Properties predicted by machine learning for real and hypothetical materials:

With ML-r2SCAN, we obtain for OsIn2 intermetallic [No. 123] an interband ε_2 averaged over 800–2500 nm of 11.7. With ML-r2SCAN, we obtain for Y2Si2NiGe2O [No. 63] an interband ε_2 averaged over 800–2500 nm of 24.0. Calculations on the cobalt magnesium germanide CoMg2Ge [No. 123] with ML-r2SCAN yield an interband ε_2 averaged over 800–2500 nm of 33.4. Calculations on the calcium silver phosphide CaAg2P4 [No. 183] with ML-r2SCAN yield an interband ε_2 averaged over 800–2500 nm of 3.5.